Estimates from a network trained on simulations for real and hypothetical materials:

Ba2ZrSi2 (Ibam, #72) by ML-r²SCAN+rVV10 → rms Fermi velocity 3.03 ×10⁵ m/s
Mg2IrGa6 (P42/mnm, #136) by ML-r²SCAN → rms Fermi velocity 7.12 ×10⁵ m/s
TiMnB (P-62m, #189) by ML-r²SCAN → rms Fermi velocity 2.95 ×10⁵ m/s
Y3IrPt2Au3 (P-62m, #189) by ML-r²SCAN → rms Fermi velocity 4.90 ×10⁵ m/s
Sr2Ag5Al5 (Pmmm, #47) by ML-r²SCAN → rms Fermi velocity 7.70 ×10⁵ m/s
MgTa10Nb7Co2 (P4/mmm) by ML-r²SCAN → rms Fermi velocity 3.82 ×10⁵ m/s
Gd5Pd6Al (Immm, #71) by ML-r²SCAN → rms Fermi velocity 4.13 ×10⁵ m/s
La9Lu2Zn3In3Pt4 (P2/m, #10) by ML-r²SCAN → rms Fermi velocity 2.74 ×10⁵ m/s
Mn2In12GaRh7Au (Amm2, #38) by ML-r²SCAN → rms Fermi velocity 4.64 ×10⁵ m/s
PtMn3 (Cm, #8) by ML-r²SCAN → rms Fermi velocity 2.75 ×10⁵ m/s
BaHfAs2 (P63/mmc, #194) by ML-r²SCAN+rVV10 → rms Fermi velocity 5.09 ×10⁵ m/s
Hf6Al6NiIr2Pd3 (P2/m, #10) by ML-r²SCAN → rms Fermi velocity 4.47 ×10⁵ m/s
Au5Mo8 (I-43m, #217) by ML-r²SCAN → rms Fermi velocity 3.21 ×10⁵ m/s
Ti4ZnFe (P4/mmm, #123) by ML-r²SCAN → rms Fermi velocity 3.10 ×10⁵ m/s
Ba25Ca7AgPt3 (P-3m1, #164) by ML-r²SCAN → rms Fermi velocity 2.08 ×10⁵ m/s
La5Sb2Te (P4/mmm) by ML-r²SCAN → rms Fermi velocity 3.67 ×10⁵ m/s
Ca2Rh3Ir2Sn4 (P-42m, #111) by ML-r²SCAN → rms Fermi velocity 4.66 ×10⁵ m/s
SiAg4SnAu2Se8 (P-6, #174) by ML-r²SCAN+rVV10 → rms Fermi velocity 3.03 ×10⁵ m/s
Sr3Zn4 (Cmcm, #63) by ML-r²SCAN → rms Fermi velocity 3.59 ×10⁵ m/s
Ag4CaGe5Sn (P-6m2) by ML-r²SCAN → rms Fermi velocity 7.80 ×10⁵ m/s
Ag8B9Pd4 (I4/mmm, #139) by ML-r²SCAN → rms Fermi velocity 5.52 ×10⁵ m/s
La4AgIn (P4/mmm, #123) by ML-r²SCAN → rms Fermi velocity 4.10 ×10⁵ m/s
BaPtSi2Ge (I4mm, #107) by ML-r²SCAN → rms Fermi velocity 6.97 ×10⁵ m/s
Ba8MgPt2 (C2/m, #12) by ML-r²SCAN → rms Fermi velocity 2.42 ×10⁵ m/s
Mn4Co3B (P4/mmm, #123) by ML-r²SCAN → rms Fermi velocity 2.75 ×10⁵ m/s
Sc2AgSn (Fm-3m) by ML-r²SCAN → rms Fermi velocity 3.66 ×10⁵ m/s
Pr4B2P6Rh3Au2 (Pnma, #62) by ML-r²SCAN → rms Fermi velocity 3.25 ×10⁵ m/s
Ta3Be13 (Amm2, #38) by ML-r²SCAN → rms Fermi velocity 5.24 ×10⁵ m/s
Ti5Cu (P-62m, #189) by ML-r²SCAN → rms Fermi velocity 1.99 ×10⁵ m/s
RuIrSb2Te2 (P21, #4) by ML-r²SCAN → rms Fermi velocity 2.86 ×10⁵ m/s
Y3Mg3IrNiCo (P-6, #174) by ML-r²SCAN → rms Fermi velocity 2.82 ×10⁵ m/s
MoMnNi2P4 (R-3m) by ML-r²SCAN → rms Fermi velocity 3.28 ×10⁵ m/s